Machine-learning estimates, not calculations

Calculations on the Nb_W-Cu_i pair in bulk 2H-WS2 with estimated HSE06 yield a binding energy (Fermi level at the conduction band's bottom) of 0.34 eV.
Calculations on niobium in place of one gallium atom paired with sulfur on the oxygen site in monoclinic Ga2O3 with surrogate HSE06 yield a charge-neutral pair binding energy of -0.06 eV.
Calculations on N at a site normally held by O and Fe at an interstitial site on neighbouring sites in α-Al2O3 with ML-estimated HSE06 yield a binding energy (attraction positive) for N_O(0) + Fe_i(+2) → N_O–Fe_i(+2) of 1.59 eV.
Calculations on a nearest-neighbor pair of an extra, interstitial silicon atom and interstitial copper in Si2N2O (space group Cmc21) with ML-estimated HSE06 yield a reaction energy gain for Cu_i(-1) + Si_i(-2) → Cu_i–Si_i(-3) of 0.06 eV.